Estimates, from a fitted model

For each compound: ML-estimated band gap energy [eV]; ML-estimated bulk modulus B [GPa]
LaDy$_{0.4}$Yb$_{0.6}$O$_{3}$ (Pnma): 3.86 135
Bi$_{2}$Ti$_{0.49}$B$_{0.49}$S$_{0.74}$Te$_{1.22}$: 0.28 32.2
Cd3Ga6Si2S16: 3.38 47.0
Hg$_{3}$As$_{0.95}$Os$_{0.05}$O$_{4}$Br: 2.68 56
Rb2Na4Mn2O5: 2.43 48.9
Ag$_{3}$Br$_{0.4}$I$_{0.6}$S: 1.01 44.2
YZr$_{3}$N$_{5}$: 1.63 193
Ca$_{2}$LaIrO$_{6}$: 0.49 135